Learned estimates of DFT results for materials that may not exist.

Within ML-r²SCAN+rVV10 with HSE06 band edges, a cubic Ho$_{2}$O$_{3}$(110)/rhombohedral RbTbS$_{2}$(10$\bar{1}$1) heterostructure (remark: 4f levels left out) is found to have a valence band offset of Ho$_{2}$O$_{3}$ with respect to RbTbS$_{2}$ of -1.12 eV. YbV6Ge6 in Amm2 was studied in ML-r2SCAN meta-GGA, where its shear modulus G equals 102 GPa. Within ML-r2SCAN meta-GGA, a stack with a mixed oxide of niobium (75%) and scandium (25%) between amorphous SiO$_{2}$ and amorphous HfO$_{2}$ (remark: a learned potential made the glass; this method failed a lab check; the HfO2 is largely crystalline) is found to have a ΔV$_{T}$ of -0.144 V. Within ML-r2SCAN meta-GGA, Ba$_{3}$O$_{2}$(BiO$_{4}$) in Cmc2$_{1}$ is found to have an average electron effective mass of 6.3 mₑ. Fluorine incorporated on the oxygen sublattice ($\mathrm{F_{O}}$) in ErWO$_{4}$Cl in C2/m (in the growth that favours it most) was studied in ML-r²SCAN with HSE06 band edges (remark: further charges may be stable), where its defect formation enthalpy with the Fermi energy at midgap equals 0.99 eV. crystalline TaV/a-HfSiO$_{4}$ was studied in ML-r2SCAN meta-GGA (remark: a learned potential made the glass), where its ideal work of separation with unrelaxed surfaces equals 2.76 J/m². Within ML-r2SCAN meta-GGA, crystalline Pt3Ti on amorphous HfSiO4 with 2 O/nm² between them (remark: a learned potential made the glass) is found to have an ideal work of separation with unrelaxed surfaces of 2.06 J/m². MnTa2Se2 in I4mm was studied in ML-r²SCAN+rVV10, where its shear modulus G equals 43.6 GPa.